Values estimated by a neural network for possibly hypothetical materials (not simulated directly)

We ran ML-r2SCAN+rVV10 on AgMg(110) on Nb2O5(100) (B-type pentoxide structure) (remark: this method failed a lab check) and found that its work of separation (WoS) is 1.3 J m⁻².
We ran ML-r2SCAN on Te in the Ti matrix (T = 650 K) and found that its segregation free energy at grain boundaries (ΔF_seg) is -0.4 eV.
When La₀.₄₅Ta₀.₃₂Si₀.₂₃Ox glass is calculated with an ML model of a learned potential, the ρ is 6.0 g/cm3.
We ran ML-r2SCAN on ZrV₂ (Pm) and found that its plasma frequency is 2.0 eV.
We ran ML-r2SCAN on a neutral Ga vacancy in Ti7BeZnGa7P11 (Pnma) (Ga-rich) and found that its formation energy is -0.1 eV.
When La₀.₄₃K₀.₄₁Ti₀.₁₆Ox glass is calculated with ML-r2SCAN+rVV10 (remark: a learned potential made the glass), the modulus of elasticity in tension is 50 GPa.
We ran ML-r2SCAN+rVV10 on Ge–Te–S glass (37 at.% Ge, 27 at.% Te and 36 at.% S) (remark: a learned potential made the glass) and found that its modulus of elasticity in tension is 22 GPa.
We ran ML-r2SCAN on a (110)-oriented surface of W₄Pb₃Ca₉O₂₄ (P-1) and found that its specific surface energy is 0.7 J m⁻².
When Pm-3m ScPt(110) on P42/mnm MnF2(101) is calculated with ML-r2SCAN+rVV10 (remark: this method failed a lab check), the work of interfacial separation is 1.4 J m⁻².
When Si(110) covered by ZrNi₂Ga is calculated with ML-r2SCAN with HSE06 band edges (remark: this method failed a lab check), the electron Schottky barrier is 0.4 eV.
When a (001)-oriented surface of MnMg₂CaSe₄ (I4/mmm) (from the bulk band edges) is calculated with ML-HSE06, the ionisation energy is 5.1 eV.
We ran ML-r2SCAN on diamond(110) covered by NiP and found that its interface energy is 4.0 J m⁻².
When ZrSi2N4 (P-3m1) is calculated with ML-r2SCAN, the low-frequency dielectric constant is 14.
When a Bi(0001) coating on NaCl(001) is calculated with ML-r2SCAN+rVV10 (remark: this method failed a lab check), the work of separation (WoS) is 0.2 J m⁻².
When amorphous Sm₀.₇Be₀.₃O₁.₃₅ on top of GaN is calculated with ML-r2SCAN with hybrid band edges (remark: a learned potential made the glass; this method failed a lab check; 4f levels left out), the ΔEc (Sm₀.₇Be₀.₃O₁.₃₅ relative to GaN) is 1.6 eV.
We ran ML-r2SCAN on ZrHfSN (I4₁/amd) and found that its electron-phonon resistivity at 300 K is 38 μΩ-cm.